Estimates from a network trained on simulations for materials that may not exist (not first-principles results):

N10Pu6S2Te4Zn [C2/c, no. 15] was studied in ML-r2SCAN+rVV10, where its vibrational free energy (50 K) equals 51.8 meV/atom.
Sr2PtH6 [Fm-3m] was studied in ML-r²SCAN, where its vibrational free energy (50 K) equals 140.0 meV/atom.
Cs2O7Pu2 [C2/c, no. 15] was studied in ML-r²SCAN, where its vibrational free energy (50 K) equals 48.5 meV/atom.
Within ML-r²SCAN, BaClF5 [I4/mcm, no. 140] is found to have a vibrational free energy (50 K) of 40.6 meV/atom.
Within ML-r²SCAN, Co2Te4Zn [Fd-3m, no. 227] is found to have a vibrational free energy (50 K) of 28.5 meV/atom.
Within ML-r²SCAN, Ca2O8Sn3 [C2/m, no. 12] is found to have a vibrational free energy (50 K) of 65.8 meV/atom.
Within ML-r²SCAN, trinickel tellurate [P21/c, no. 14] is found to have a vibrational free energy (50 K) of 69.4 meV/atom.
Within ML-r²SCAN, FeAg2ScO4 [P-3m1] is found to have a vibrational free energy (50 K) of 56.8 meV/atom.
Within ML-r2SCAN+U, CrO4Ru [C2/m, no. 12] is found to have a vibrational free energy (50 K) of 75.8 meV/atom.
Within ML-r²SCAN, Mg6O8Sn [Pnma, no. 62] is found to have a vibrational free energy (50 K) of 71.1 meV/atom.
Mn2WF8 [P-1] was studied in ML-r2SCAN+U+rVV10, where its vibrational free energy (50 K) equals 48.4 meV/atom.
Within ML-r2SCAN+rVV10, AsO3Te6 [Pccn, no. 56] is found to have a vibrational free energy (50 K) of 33.5 meV/atom.